# ML estimates for real and hypothetical materials (not simulated directly)

| Formula | Space group | Method | Bulk modulus B [GPa] |
|---|---|---|---|
| Y4NaB6 | P-6m2 | ML-r2SCAN | 74 |
| Na3SbS3 | P2_1/c | ML-r2SCAN | 22.6 |
| Co6MgAs3P | P-6m2 | ML-r2SCAN | 177 |
| Ru3CaSi4 | R-3m | ML-r²SCAN+rVV10 | 140 |
| double perovskite InNaRb2F6 | - | ML-r2SCAN | 44.5 |
| Al2GaBN4 | Pc | ML-r2SCAN | 235 |
| Sc2Mg2Cu2AuN | P-4m2 | ML-r2SCAN | 105 |
| Bi3Rh4 | I4/mmm | ML-r2SCAN | 78 |
| Ga2Ge2O7 | P21/c | ML-r2SCAN | 121 |
| Ti4NbN2 | R-3m | ML-r2SCAN | 182 |
| GaCu6Pd12 | R-3 | ML-r2SCAN | 174 |
| ZrSc5Y4 | P4/mmm | ML-r2SCAN | 48.2 |
| Fe8B9RhW3 | C2 | ML-r2SCAN | 261 |
| Na3Li4Pa3Ni3Se9S2 | Cmcm | ML-r2SCAN | 47.6 |
| AuSb18Sc9 | P2/m | ML-r²SCAN+rVV10 | 71 |
| Fe5AlSr4Se8O5 | Cm | ML-r²SCAN+U | 45.5 |